Estimates, from a fitted model

Table. ML-estimated bulk modulus [gigapascals].
CaNiPt₃O₈: 99
Zr₁₁Al₉AgGe₄C₁₅: 162
DyBe: 64
ZrFS: 87
Ti₃Sn₀.₄Ge₀.₆C₂: 171
Tb₄V₃O₁₀: 173
Nb₁.₅Zr₀.₅AlC: 169
GeBrO [Pmmn, orthorhombic]: 19.2
ScNbMnTi: 105
TbNiO₃: 183
Na₂Sn₃Bi₂Te₇: 28.6
HfBaS: 61
Sc₃PbSb: 72
SmMn₂O₂Te: 71
YC6: 142
BaFe₂O₃: 84